compound & space group & system & functional & remark & result \\
\hline
hexagonal Lu₂Cs₃H₉ & P6₃/mmc, no. 194 & - & ML-DFT (r2SCAN) & - & electron effective mass m* 1.0 m_e \\
LaPt₂/ZnTe(110) stack & - & - & ML-DFT (r2SCAN) & - & γ_int 0.0 J m⁻² \\
tetragonal CdAg₂SiSe₄(211) surface & I4̄2m, no. 121 & from the bulk band edges & ML-DFT (r2SCAN) & - & E_vac − E_VBM 5.6 eV \\
amorphous Al₉Te₄₈S₄₃ (at.%) & - & - & ML-r²SCAN with HSE06's shift & a learned potential made the glass; this method failed a lab check & predicted optical band gap (Tauc) 0.7 eV \\
monoclinic Nb₂₅Ti₃Ge₂O₃₀ & C2/m, no. 12 & - & ML-DFT (r2SCAN) & - & ΔH_f -2.3 eV per atom \\
AgZnAlS3 & Cm & - & ML-hybrid DFT (HSE06) & - & high-frequency relative permittivity 5.1 \\
orthorhombic Mg₃Se₂S & Immm, no. 71 & - & ML-r²SCAN+rVV10 & - & electron effective mass m* 0.3 m_e \\
Ba3Ca2Hf5Sb10 & R-3m & - & ML-DFT (r2SCAN) & - & plasma energy 2.1 eV \\
amorphous Dy₀.₈Zn₀.₂O₁.₄/GaN gate stack & - & - & ML-r²SCAN with hybrid band edges & a learned potential made the glass; this method failed a lab check; 4f levels left out & conduction band offset E_c(Dy₀.₈Zn₀.₂O₁.₄) − E_c(GaN) 0.9 eV \\
orthorhombic Y₂Ca₃Sb₄ & Pna2₁, no. 33 & antisite antimony on the calcium sublattice & ML-hybrid DFT (HSE06) & further charges may be stable & E(0/+) - E_VBM 0.3 eV \\
cubic Pd & Fm3̄m, no. 225 & isolated Ca solute atom & ML-DFT (r2SCAN) & - & solution energy relative to the elemental solute -1.9 eV \\
γ-Sr₂GeSe₄ & - & phosphorus substituting for selenium & ML-r²SCAN+rVV10 with HSE06 band edges & further charges may be stable & E(-/0) - E_VBM 1.2 eV \\
Tc2Cu2In & P42/mnm & Cu and In on each other's sites, charge: 0 & ML-DFT (r2SCAN) & - & antisite pair formation energy (nearby sites) 1.0 eV \\
orthorhombic Sc₈Mg₁₄Ba₉At₁₂(001) surface & Immm, no. 71 & - & ML-DFT (r2SCAN) & - & r²SCAN adsorption energy of S -2.7 eV \\
orthorhombic HfO₂(101) surface & Pbcn, no. 60 & from the bulk band edges & ML-DFT (r2SCAN) & - & E_vac − E_VBM 7.3 eV \\
orthorhombic In₁₀YSr(010) surface & Pmmm, no. 47 & - & ML-DFT (r2SCAN) & - & specific surface energy 0.5 J m⁻² \\